Please note that all values here are machine-learned estimates of the indicated method's results, not actual calculations or measurements. Some random noise has been added.

Within ML-r2SCAN, the relaxed work of separation for Cu(111) in contact with Sr-ended SrZrO3(101) (orthorhombic perovskite structure) across an interface containing O impurities at 4.5e14 cm⁻² (remark: not checked against measurements) comes to 1.17 J/m².
Note on the Na_i defect next to Cl occupying one S site in bulk 2H-WS2: binding energy (energy released when two neutral defects form a neutral pair) with ML-HSE06 is about 0.5 eV.
[ML-HSE06] The binding energy for a defect pair in SiGe (F-43m) with one Hf atom in an interstitial position next to one N atom in place of a host Si atom (remark: all defects neutral) is 2.7 eV.
ML-r2SCAN | an interface between LaCu2 and Si(001) containing interstitial Ag (remark: an idealized interface) | interface segregation energy (referenced to the dopant inside the semiconductor, negative if the best interface site attracts it) | -2.9 eV
Applied to an interstitial B atom at the buried interface of Y3Si5 (AlB2 type with ordered vacancies)-covered Ge(110) (remark: an idealized interface), ML-r2SCAN gives the dopant segregation energy (best interface site relative to the semiconductor interior, negative if the interface is preferred) as -2.9 eV.
ML-HSE06 | Na at an interstitial site adjacent to an extra vanadium atom between lattice sites in SiGe, ordered as zinc blende (the real alloy is random) (remark: all defects neutral) | defect-pair binding energy | about 1.4 eV
We consider Zr-ended ZrB2(0001) (aluminium diboride structure) covered first with B at 9.6 atoms per nm² and then with Sb(0001) (remark: this method has passed no lab check, and failed one on pairs that react), for which the ML-r2SCAN+rVV10 relaxed separation energy per unit area is about 1.8 J/m2.
Within ML-r2SCAN, the interfacial work of separation for a film of Cr(110) on TiB(210) (FeB structure) with Cl at 0.42 monolayer coverage at the interface (remark: not checked against measurements) comes to 0.2 J/m².
Using ML-r2SCAN, we find that the segregation energy (best interface site versus semiconductor bulk, negative values favour pile-up) for one Ge atom in place of a host Si atom where VN (rock salt) meets Si(001) (remark: an idealized interface) is -0.3 eV.
The work of separation that ML-r2SCAN assigns to Pt(111) bonded to Pt-ended PtCoO2(0001) (delafossite structure) with 12.5 S atoms per square nanometre in between (remark: not checked against measurements) is 1.1 J/m².
The ML-r2SCAN result for the best-site segregation energy of substitutional Sb on the Ge site at the interface of Ge(110) with an overlayer of Ti5Si3 (remark: an idealized interface) is about -0.9 eV.
The table lists the ML-r2SCAN+rVV10 relaxed film-substrate work of separation for B-type pentoxide-type Ta2O5(111) covered first with 4.0e14 atoms/cm² of Cl and then with Ir(111) (remark: this method failed a lab check: a work of adhesion's change between two substrates) as 0.45 J/m2.
Evaluating the neutral-pair binding energy for Sr at a site normally held by Si paired with a single Pt atom replacing Ge at nearest-neighbour distance in SiGe, ordered as zinc blende (the real alloy is random) with ML-HSE06 gives 1.6 eV.
